# Estimates from a network trained on simulations

Calculations on BiCa$_{2}$Na$_{3}$K$_{2}$As$_{2}$ (P4mm, No. 99) with ML-r²SCAN+rVV10 yield an effective mass of holes in the a–b plane of 0.7 mₑ. Calculations on NaZrKI$_{6}$ (P$\bar{3}$1c, No. 163) with ML-r²SCAN+rVV10 yield an effective mass of holes in the a–b plane of 6 mₑ. With ML-r2SCAN, we obtain for KTl2Al3F12 (R-3m) an effective mass of holes in the a–b plane of 11 mₑ. Calculations on Sc2V12Sn3S27 (I-4m2) with ML-r2SCAN yield an effective mass of holes in the a–b plane of 8 mₑ.